These calculated values have been blurred a little, so none is exact

GeO2 (P42/mnm), diffusion of the S_O-Va_O complex, rutile, charge state +2 by approximate r2SCAN => migration barrier in the (0 0 1) plane 2.01 eV
monoclinic HfO2 (P21/c), Ba on Hf's site next to S on O's site by approximate HSE06 => Eb (positive = bound) for (Ba_Hf–S_O)′′ formed from Ba_Hf′′ + S_O× 0.45 eV
Al2O3 (R-3c), interstitial C diffusion, corundum, charge state +4 by approximate r2SCAN (remark: r2SCAN's barrier changed by +0.65 eV from the smaller supercell to the larger, so it may not be converged in the cell's size) => Em (3D) 4.66 eV